Estimates, from a fitted model

ML-estimated heat conductivity [W/(cm K)]
TbAlS3: 0.0138
Al0.57In0.43As: 0.074
CeAs12Pd4: 0.0359
Gd0.99Sc0.01AsO4 [I41/amd]: 0.084
Li2In0.01Y0.99LuF8: 0.0419
Na2GeSe3 [P-1]: 0.0095
AgGd(PbO3)2: 0.0164
Al5B3P2O17: 0.061